1. amorphous S-Ge-As-P (22 at.% Ge, 14 at.% As and 13 at.% P, balance S): ML-r2SCAN+rVV10 (remark: a learned potential made the glass) material density 3.05 g/cm³
2. amorphous Ni-B-Co (30 at.% B and 25 at.% Co, balance Ni): ML-r²SCAN (remark: a learned potential made the glass) material density 8.08 g/cm³
3. amorphous strontium hafnium oxide (Sr0.54Hf0.46O1.46): ML-r2SCAN+rVV10 (remark: a learned potential made the glass) material density 6.54 g/cm³
4. amorphous Ni-Al-Hf (12 at.% Al and 9 at.% Hf, balance Ni): ML-r²SCAN (remark: a learned potential made the glass) material density 9.27 g/cm³
5. amorphous Si54La46 oxynitride with 28% N: ML-r2SCAN+rVV10 (remark: a learned potential made the glass) material density 4.72 g/cm³
6. amorphous yttrium silicon boron oxide (Y0.61Si0.22B0.17O1.61): ML-r2SCAN+rVV10 (remark: a learned potential made the glass) material density 4.29 g/cm³
7. amorphous Se-Pb-Si (14 at.% Pb and 10 at.% Si, balance Se): ML-r2SCAN+rVV10 (remark: a learned potential made the glass) material density 4.70 g/cm³
8. amorphous magnesium tantalum oxide (Mg0.69Ta0.31O1.465): ML-r2SCAN+rVV10 (remark: a learned potential made the glass) material density 5.51 g/cm³
9. amorphous W69Ca18B13: ML-r²SCAN (remark: a learned potential made the glass) material density 12.32 g/cm³
10. amorphous Te-Al-Se (22 at.% Al and 4 at.% Se, balance Te): ML-r2SCAN+rVV10 (remark: a learned potential made the glass) material density 5.10 g/cm³
11. amorphous Te-Sb-Sn-Ge (20 at.% Sb, 8 at.% Sn and 5 at.% Ge, balance Te): ML-r2SCAN+rVV10 (remark: a learned potential made the glass) material density 5.87 g/cm³
12. amorphous Si16.8Ca15.5B11.9O33.5N22.3: ML-r2SCAN+rVV10 (remark: a learned potential made the glass) material density 2.68 g/cm³
13. amorphous ZrO2–Bi2O3 (83 mol% ZrO2, 17 mol% Bi2O3): ML-r2SCAN+rVV10 (remark: a learned potential made the glass) material density 6.49 g/cm³
14. amorphous Hf73Ni23Al4 oxide: ML-r2SCAN+rVV10 (remark: a learned potential made the glass) material density 8.87 g/cm³
15. amorphous Si21.4Al8.6B4.5Ba3O56.2N6.2: ML-r2SCAN+rVV10 (remark: a learned potential made the glass) material density 2.72 g/cm³
16. amorphous Sb-Se-Zr (39 at.% Se and 17 at.% Zr, balance Sb): ML-r2SCAN+rVV10 (remark: a learned potential made the glass) material density 5.56 g/cm³